Estimates, from a fitted model

compound | ML-estimated volume per atom [Å³/atom]
Er2B5S5I11: 32.3
Zr12Rb8Cu2FeN8: 22.3
EuRb2K5F10: 20.0
PtGa2Mn3Lu3: 18.84
Si2S5: 24.6
NdV3H8O7: 8.63
Pd4NdSi: 16.92
BMn2P2Cl: 15.69